At the ML-r2SCAN meta-GGA level, orthorhombic Ta3WMn4 (Pmmm, #47) shows a formation energy of -0.04 eV/atom.
At the ML-r2SCAN with HSE06's shift level, amorphous silver-germanium-silicon-antimony (12 at.% Ag, 22 at.% Ge, 51 at.% Si and 15 at.% Sb) (remark: a learned potential made the glass; this method failed a lab check) shows a predicted Tauc gap of 0.54 eV.
According to ML-r2SCAN+rVV10, amorphous Ta-Ti-Zr-O (cation ratio Ta:Ti:Zr = 69:23:8) (remark: a learned potential made the glass) has a formation energy of -3.13 eV/atom.
At the ML-r2SCAN meta-GGA level, MgRuF6 (P-31c) shows an electron effective mass of 29 m_e.
At the ML model of a dielectric-dependent hybrid with spin–orbit coupling level, the PbZrxSn1−xO3 (x = 0.25)/Ba0.5Sr0.5Sn0.5Ti0.5O3 heterojunction, pseudomorphic on KTaO3(001) (remark: this method failed a lab check) shows an electron barrier from the first layer into the second of 1.02 eV.
At the ML-r2SCAN meta-GGA level, Hf/Tl site exchange in monoclinic Tl2HfO3 (P21/m, #11) (charge: 0) shows an energy to exchange two nearby atoms of 3.27 eV.
According to ML-r2SCAN meta-GGA, monoclinic Rh8Ir2B (C2/m, #12) has a plasma frequency of 4.84 eV.
According to ML-r2SCAN meta-GGA, hexagonal Hf16Zn4Fe9Rh3 (P-6m2, #187) has a bulk modulus of 135 GPa.